# Machine-learning estimates for possibly hypothetical materials

ML-r2SCAN+D3 predicts that amorphous Sb25Ge26S49 (remark: a learned potential made the glass) has a formation energy of -0.15 eV/atom.
ML-DFT (r2SCAN) predicts that In3Pt deposited on amorphous HfSiO4 (remark: a learned potential made the glass) has a unrelaxed work of separation of 0.31 J/m².
ML-hybrid DFT (HSE06) predicts that the (10-17) surface of Bi3ScO6 (space group R-3) (from the bulk band edges) has an ionization energy of 5.33 eV.
ML-r2SCAN+U gives VSi(BO3)2 (space group R-3) a hole mass of 16.6 m_e.
ML-DFT (r2SCAN) gives a Bi2TeSe2(10-14) slab (space group R-3m) a surface energy of 0.27 J/m2.
an ML model of the study of a defect (r2SCAN, against HSE06's band edges) gives an interstitial H atom in ordered In0.75Ga1.25O3 (space group Ia-3d) (remark: further charges may be stable) a defect's formation energy in mid-gap, under the growth that favours it of -0.35 eV.
ML-r2SCAN+U gives Ag4Ni3As2O10 (space group C2/m) an energy of formation of -1.04 eV/atom.
ML-DFT (r2SCAN) predicts that a Sc5Ru4Si10(110) slab (space group P4/mbm) has a surface energy of 1.68 J/m2.
ML-r2SCAN+U+rVV10 and HSE06 gives WS2O6F2 (space group P-3) a static permittivity of 5.74.
ML-r2SCAN+rVV10 predicts that Pnma GeSe(001) on F-43m GaAs(100), fit 2 (remark: this method failed a lab check) has a work of separation of 0.70 J/m².
ML-r2SCAN+rVV10 gives Y6ScUSb4 (space group P-3) a plasma frequency of 1.65 eV.
ML-r2SCAN with HSE06 band edges gives O vacancy in Ca2PtO4 (space group Pbam) (remark: further charges may be stable) a transition level above valence band (0/-1) of 1.77 eV.